Within ML-r2SCAN with HSE06 band edges, interstitial H in GaVO4 [Cmcm] (remark: further charges may be stable) is found to have a (+1/0) thermodynamic transition level above the valence band edge of 3.14 eV.
Within ML-r2SCAN+rVV10, Sr4LiGeS4 [#146] is found to have a r2SCAN-BTE orientationally averaged lattice thermal conductivity at room temperature in the isotopically pure limit of 2.58 W/m-K.